Machine-learning estimates, not calculations

Task: estimate the estimated r2SCAN result for F<sub>i</sub> diffusion in 3C-silicon carbide [F-43m, #216] (+1 charge state).
Answer: migration barrier 2.3 eV

Q: What does ML-HSE06 give for Mn at the Hf position neighboring Y at the Hf position in monoclinic hafnium oxide [P2<sub>1</sub>/c, #14] (remark: shallow levels aren't counted)?
A: The E(3-/2-) - E<sub>VBM</sub> is 3.15 eV.